Machine-learning estimates, not calculations

When the cubic TiC(100)/cubic LaMg₂(100) interface is calculated with ML-r2SCAN+rVV10, the work of separation is 2.22 J/m2.
We ran ML-r2SCAN+rVV10 on Fm-3m DyH2(110) on Pm-3m SrMnO3(100) (remark: this method failed a lab check: work of separation) and found that its work of separation is 3.13 J/m2.
We ran ML-r2SCAN+rVV10 on the cubic PdAs₂(110)/cubic Au(100) interface and found that its work of separation is 1.81 J/m2.
We ran ML-r2SCAN+rVV10 on Fm-3m Ag(110) on P21/m ZrSe3(001) (remark: this method failed a lab check: work of separation) and found that its work of separation is 0.99 J/m2.
We ran ML-r2SCAN+rVV10 on I4/mmm MoSi2(110) on P63/mmc Mg(0001) and found that its work of separation is 2.15 J/m2.
We ran ML-r2SCAN+rVV10 on the monoclinic TiS₃(001)/orthorhombic SrCO₃(101) interface and found that its work of separation is 0.27 J/m2.
We ran ML-r2SCAN+rVV10 on the rhombohedral RbLaSe₂(0001)/rhombohedral NaYS₂(0001) interface and found that its work of separation is 0.79 J/m2.
When Pm-3m TmAu(110) on Fm-3m PbF2(111) is calculated with ML-r2SCAN+rVV10 (remark: this method failed a lab check: work of separation), the work of separation is 1.61 J/m2.
When the CoAl(110)/ZrO₂(101) (tetragonal zirconia type) interface is calculated with ML-r2SCAN+rVV10 (remark: this method failed a lab check: a work of adhesion's change between two substrates), the work of separation is 1.3 J/m2.
We ran ML-r2SCAN+rVV10 on the cubic Al(111)/orthorhombic Ca₂SnO₄(010) interface (remark: this method failed a lab check: work of separation) and found that its work of separation is 2.17 J/m2.
We ran ML-r2SCAN+rVV10 on the cubic V₃Sb(110)/cubic BaMoO₃(110) interface and found that its work of separation is 3.4 J/m2.
When the hexagonal Ti₂AlC(0001)/cubic YbIn(100) interface is calculated with ML-r2SCAN+rVV10, the work of separation is 3.31 J/m2.
When the rhombohedral Y₂C(0001)/4H SiC(0001)A interface is calculated with ML-r2SCAN+rVV10 (remark: this method failed a lab check: work of separation), the work of separation is 3.64 J/m2.
When P63/mmc C(0001) on P63/mmc Ti3Al(0001) is calculated with ML-r2SCAN+rVV10, the work of separation is 1.41 J/m2.
We ran ML-r2SCAN+rVV10 on the cubic La(100)/cubic TiRe(111) interface and found that its work of separation is 3.8 J/m2.
When Pnma NiGe(001) on I4/mmm Ba2ZrS4(001) is calculated with ML-r2SCAN+rVV10 (remark: this method failed a lab check: work of separation), the work of separation is 0.83 J/m2.
We ran ML-r2SCAN+rVV10 on the cubic Co₂FeAl(111)/TiSi₂(001) [Cmcm] interface and found that its work of separation is 4.18 J/m2.
When R-3m KLuS2(10-14) on Pm-3m BaSnO3(100) is calculated with ML-r2SCAN+rVV10, the work of separation is 2 J/m2.
When the monoclinic HfZrO₄(001) [ferroelectric hafnia (100)]/tetragonal CaO₂(001) interface is calculated with ML-r2SCAN+rVV10, the work of separation is 0.88 J/m2.
When the cubic Cu₃Au(100)/cubic PdCu₃(100) interface is calculated with ML-r2SCAN+rVV10, the work of separation is 4.28 J/m2.
We ran ML-r2SCAN+rVV10 on the cubic HfB₁₂(100)/cubic Ca₂Ta₂O₇(100) interface (remark: this method failed a lab check: work of separation) and found that its work of separation is 1.31 J/m2.
We ran ML-r2SCAN+rVV10 on Pm-3m HoRh(110) on Im-3m Fe(110) and found that its work of separation is 3.46 J/m2.
When the cubic K(110)/orthorhombic Si₂N₂O(110) interface is calculated with ML-r2SCAN+rVV10 (remark: this method failed a lab check: work of separation), the work of separation is 1.06 J/m2.
When Cmcm SrSn(010) on Pnma NiGe(001) is calculated with ML-r2SCAN+rVV10, the work of separation is 1.55 J/m2.
When the hexagonal AlTi₄N₃(0001)/tetragonal FePt(100) interface is calculated with ML-r2SCAN+rVV10, the work of separation is 5.01 J/m2.
We ran ML-r2SCAN+rVV10 on P21/c Co2Al9(101) on P63/mmc CaIn2P2(0001) (remark: this method failed a lab check: work of separation) and found that its work of separation is 1.83 J/m2.
We ran ML-r2SCAN+rVV10 on the cubic LiI(110)/cubic SrS(100) interface and found that its work of separation is 0.33 J/m2.
When P4/mbm Nb3B2(111) on P-3m1 Ag2BaS2(10-11) is calculated with ML-r2SCAN+rVV10 (remark: this method failed a lab check: work of separation), the work of separation is 1.97 J/m2.
We ran ML-r2SCAN+rVV10 on the cubic ScAs(100)/cubic Yb(111) interface and found that its work of separation is 1.56 J/m2.
When the rhombohedral NdAlO₃(011̄2)/orthorhombic MoO₃(100) interface is calculated with ML-r2SCAN+rVV10, the work of separation is 1.23 J/m2.
We ran ML-r2SCAN+rVV10 on the tetragonal TiGa₃(001)/cubic ZrN(100) interface and found that its work of separation is 1.96 J/m2.
When the monoclinic TaSb₂(001)/hexagonal NbSe₂(0001) interface is calculated with ML-r2SCAN+rVV10, the work of separation is 1.65 J/m2.